Surrogate-model predictions

Crystal, Theory, Remark, Separation work [J m⁻²]
Fddd TiSi2(010) on R-3m Sb(01-15), surrogate r2SCAN+rVV10, -, 1.5
hexagonal Cd(101̄0)/cubic CsAu(110) junction, surrogate r2SCAN+rVV10, this method failed a lab check: work of separation, 0.7
cubic Mo₃Ga(110)/fcc Al(111) junction, surrogate r2SCAN+rVV10, -, 4.5
Fm-3m Li3Sb(100) on Fm-3m MgS(100), surrogate r2SCAN+rVV10, -, 0.6
PbFCl-type LaSF(101)/rock-salt MgO(100) junction, surrogate r2SCAN+rVV10, -, 0.5
tetragonal VNi₃(101)/cubic LaSe(100) junction, surrogate r2SCAN+rVV10, -, 2.4
cubic Fe(110)/cubic BeSe(111)A junction, surrogate r2SCAN+rVV10, this method failed a lab check: work of separation, 1.5
P6/mmm ThIr5(0001) on Pm-3m NbRh3(100), surrogate r2SCAN+rVV10, -, 5.7
R-3 BaSnF6(01-12) on I-42d CdSnAs2(110), surrogate r2SCAN+rVV10, -, 0.4
hexagonal WC(101̄0)/zinc-blende AlSb(100) junction, surrogate r2SCAN+rVV10, this method failed a lab check: work of separation, 2.5
rhombohedral IrF₃(101̄4)/cubic Rb₂PtCl₆(110) junction, surrogate r2SCAN+rVV10, -, 1
Pu2C3-type Y₂C₃(110)/β-ThCl₄(101) junction, surrogate r2SCAN+rVV10, this method failed a lab check: work of separation, 1.4
hexagonal Cr₂AlC(0001)/cubic ScS(100) junction, surrogate r2SCAN+rVV10, -, 2.4
tetragonal TaP(101)/cubic NaF(100) junction, surrogate r2SCAN+rVV10, this method failed a lab check: work of separation, 0.4
fcc Rh(100)/hexagonal Ti(101̄0) junction, surrogate r2SCAN+rVV10, -, 6.3
cubic SrHg(110)/cubic YPt₃(100) junction, surrogate r2SCAN+rVV10, -, 3.1
R-3 CrCl3(0001) on F-43m ZnTe(110), surrogate r2SCAN+rVV10, -, 0.2
hexagonal LiPd(101̄0)/tetragonal PtS(110) junction, surrogate r2SCAN+rVV10, this method failed a lab check: work of separation, 2.2
P4/mbm Nb3B2(110) on Pm-3m SrHg(110), surrogate r2SCAN+rVV10, -, 2.3
bcc W(110)/orthorhombic ZnGeN₂(010) junction, surrogate r2SCAN+rVV10, this method failed a lab check: work of separation, 3.3
hexagonal CrSb(0001)/hexagonal YCu₅(101̄0) junction, surrogate r2SCAN+rVV10, -, 2.3
hexagonal NbSe₂(0001)/hexagonal Ru(0001) junction, surrogate r2SCAN+rVV10, -, 2
P63/mmc WS2(0001) on I4122 CdAs2(100), surrogate r2SCAN+rVV10, -, 0.4
monoclinic TaAs₂(101̄)/hexagonal SrPd₅(101̄0) junction, surrogate r2SCAN+rVV10, -, 2.6